{"formula": "P4/nmm CaHCl(001) on F-43m AlSb(110)", "xc": "ML-r²SCAN+rVV10", "remark": "this method failed a lab check", "work of separation per unit area [J/m^2]": 0.2}
{"formula": "SnAlSe3", "sg": "P-31m, trigonal", "xc": "an ML model of an optimally tuned hybrid with spin-orbit coupling", "estimated band gap [eV]": 1.6}